Task: estimate the ML-r²SCAN result for Zr3Mg deposited on amorphous HfSiO4 (remark: a learned potential made the glass; this method failed a lab check).
Answer: metal gate effective work function 3.75 eV

Q: What does ML-r2SCAN+rVV10 give for SrLaNiP2Ru [P4/nmm, #129]?
A: The G-modulus is 44.5 GPa.

Q: What does ML-r²SCAN give for SrTa2Ti2O6 [P4/mmm, #123]?
A: The G-modulus is 117 GPa.

Q: What does ML-r2SCAN+rVV10 give for C2H12Br4HgN6 [C2/c] (remark: without LO-TO splitting)?
A: The top zone-centre optical mode is 3668 cm^-1.

Task: estimate the ML-r²SCAN result for YRuSi2 [P21/m, #11].
Answer: plasma frequency 3.76 eV

Q: What does ML-r2SCANh give for TlCu7Ga8O16 [I-4, #82]?
A: The estimated bandgap energy is 1.16 eV.

Task: estimate the ML model of a dielectric-dependent hybrid + SOC result for a Ba0.5Pb0.5HfO3/KNbO3 heterostructure on a (001) PbSnO3 substrate (remark: this method failed a lab check).
Answer: ΔEv (Ba0.5Pb0.5HfO3 relative to KNbO3) 0.32 eV

Q: What does ML-r2SCAN+rVV10 with HSE06 band edges give for the Mo2GaC (10-12) (P63/mmc)/Ta2O5 (100) (C2/c) contact (remark: this method failed a lab check)?
A: The Ec − EF at the interface is 0.60 eV.

Task: estimate the ML-r2SCAN+rVV10 with HSE06 band edges result for Pbam PbZrO3(001) on Fd-3m C(100).
Answer: ΔEv (PbZrO3 relative to C) -1.35 eV

Q: What does ML-r²SCAN give for crystalline WVC2 deposited on amorphous HfO2, with 2 interfacial O atoms per nm² (remark: a learned potential made the glass)?
A: The work of separation W_sep without relaxation is 2.63 J/m².

Q: What does ML-r²SCAN give for GaSc on amorphous Al2O3 with 2 O/nm² between them (remark: a learned potential made the glass; this method failed a lab check)?
A: The metal gate effective work function is 3.58 eV.

Q: What does ML-r²SCAN give for a (001) slab of Sc2SiTe [I41/amd, #141]?
A: The electron work function is 4.25 eV.

Q: What does ML-r²SCAN give for SbSBr [Pnma, #62]?
A: The ε∞ (r2SCAN) is 7.65.

Task: estimate the ML-r2SCAN+rVV10 result for WSi3S8 [Pca21, #29].
Answer: G-modulus 15.8 GPa

Task: estimate the ML-r²SCAN result for Ba4Ca4AlBiTe11 [P1, #1].
Answer: ε_inf 6.73

Q: What does ML-r2SCAN+rVV10 give for a-Ge0.91Ga0.09O1.955 (remark: a learned potential made the glass)?
A: The E is 44.0 GPa.

Task: estimate the ML-r2SCAN+rVV10 with HSE06 band edges result for the 1L-SnS/Cu (100) interface (remark: this method failed a lab check).
Answer: Ec − EF at the interface 0.76 eV

Task: estimate the ML-r2SCAN+rVV10 result for SnSe (010) (Cmcm) grown on V3B2 (110) (P4/mbm) (remark: this method failed a lab check).
Answer: work of interfacial separation 2.69 J/m²

Q: What does ML-r2SCAN+rVV10 give for P42/mnm Bi2MgO6(110) on R-3m RbErS2(10-14) (remark: this method failed a lab check)?
A: The work of interfacial separation is 1.55 J/m².

Task: estimate the ML-r²SCAN result for K5RbNa6Te2Pt4 [Pm].
Answer: ε∞ (r2SCAN) 6.37

Task: estimate the ML-r²SCAN result for CaYBiO6 [P-31c, #163] (remark: without LO-TO splitting).
Answer: top zone-centre optical mode 663 cm^-1

Q: What does ML-r2SCAN+rVV10 with HSE06 band edges give for a MgWO4 (11-1) (P2/c)/KNbO3 (010) (Amm2) junction?
A: The ΔEv (MgWO4 relative to KNbO3) is -0.41 eV.

Q: What does ML-r²SCAN give for LaYPdAu [Amm2, #38]?
A: The bulk modulus B0 is 79 GPa.

Task: estimate the ML-r²SCAN result for LaNdRhIrO6 [R3, #146] (remark: 4f levels left out).
Answer: estimated bandgap energy 1.10 eV